Approximate values from a learned model for real and hypothetical materials (not calculations)

Formula; Functional; Remark; Result
InGaAs (75% In)–In₀.₃₇₅Al₀.₆₂₅As₀.₇₅Sb₀.₂₅ heterointerface (substrate: InAs(001)); ML-HSE06+SOC; this method failed a lab check; conduction band discontinuity ΔE_c (positive if higher in In₀.₃₇₅Al₀.₆₂₅As₀.₇₅Sb₀.₂₅) 0.82 eV
In0.1875Ga0.8125As/Hg0.3125Cd0.6875S0.375Se0.625 on MgTe(110); ML-HSE06+SOC; this method failed a lab check; conduction band discontinuity ΔE_c (positive if higher in Hg₀.₃₁₂₅Cd₀.₆₈₇₅S₀.₃₇₅Se₀.₆₂₅) 0.19 eV
InP–GaAsP (6.25% P) heterointerface (substrate: InAs(001)); ML-HSE06+SOC; this method failed a lab check; conduction band discontinuity ΔE_c (positive if higher in GaAs₀.₉₃₇₅P₀.₀₆₂₅) -0.22 eV
In0.3125Al0.3125Ga0.375P/In0.625Al0.375P on GaP(110); ML-HSE06+SOC; this method failed a lab check; conduction band discontinuity ΔE_c (positive if higher in In₀.₆₂₅Al₀.₃₇₅P) -0.16 eV
Al0.8125Ga0.1875P0.375Sb0.625/Hg0.125Mg0.875S0.375Se0.625 on InP(001); ML-HSE06+SOC; this method failed a lab check; conduction band discontinuity ΔE_c (positive if higher in Hg₀.₁₂₅Mg₀.₈₇₅S₀.₃₇₅Se₀.₆₂₅) -0.37 eV
InGaAs (12.5% In)–Hg₀.₁₈₇₅Zn₀.₆₈₇₅Cd₀.₁₂₅Se heterointerface (substrate: GaAs(001)); ML-HSE06+SOC; this method failed a lab check; conduction band discontinuity ΔE_c (positive if higher in Hg₀.₁₈₇₅Zn₀.₆₈₇₅Cd₀.₁₂₅Se) -0.23 eV
AlGaAs (62.5% Al)–GaAs heterointerface (substrate: Al₀.₉₃₇₅Ga₀.₀₆₂₅As(001)); ML-HSE06+SOC; this method failed a lab check; conduction band discontinuity ΔE_c (positive if higher in GaAs) -0.32 eV
GaAs/In0.125Al0.875As0.125P0.875 on Al0.25Ga0.75P(001); ML-HSE06+SOC; this method failed a lab check; conduction band discontinuity ΔE_c (positive if higher in In₀.₁₂₅Al₀.₈₇₅As₀.₁₂₅P₀.₈₇₅) -0.47 eV
InAs–HgMgSe (62.5% Hg) heterointerface (substrate: GaSb(001)); ML-HSE06+SOC; this method failed a lab check; conduction band discontinuity ΔE_c (positive if higher in Hg₀.₆₂₅Mg₀.₃₇₅Se) 0.04 eV
Al₀.₉₃₇₅Ga₀.₀₆₂₅As₀.₃₇₅Sb₀.₆₂₅–Al₀.₂₅Ga₀.₇₅As₀.₂₅Sb₀.₇₅ heterointerface (substrate: AlAs₀.₂₅P₀.₇₅(001)); ML-HSE06+SOC; this method failed a lab check; conduction band discontinuity ΔE_c (positive if higher in Al₀.₂₅Ga₀.₇₅As₀.₂₅Sb₀.₇₅) 0.26 eV
In₀.₄₃₇₅Ga₀.₅₆₂₅As₀.₉₃₇₅Sb₀.₀₆₂₅–ZnCdTe (81.25% Zn) heterointerface (substrate: Hg₀.₁₈₇₅Cd₀.₈₁₂₅Se(110)); ML-HSE06+SOC; this method failed a lab check; conduction band discontinuity ΔE_c (positive if higher in Zn₀.₈₁₂₅Cd₀.₁₈₇₅Te) 1.52 eV
SiGe (93.75% Ge)–SiGe (65.625% Ge) heterointerface (substrate: Si₀.₅Ge₀.₅(001)); ML-HSE06+SOC; this method failed a lab check; conduction band discontinuity ΔE_c (positive if higher in Si₀.₃₄₃₇₅Ge₀.₆₅₆₂₅) -0.11 eV